# Output of a DFT surrogate for materials that may not exist (not calculations)

[ML-r2SCAN+rVV10] 1L-MoSi2N4 supported on Td-MoTe2: work per unit area to rigidly separate the interface = 0.27 J/m^2
[ML-r2SCAN+rVV10] 1L-WSSe (Se side down) supported on ZrC(100): work per unit area to rigidly separate the interface = 0.48 J/m^2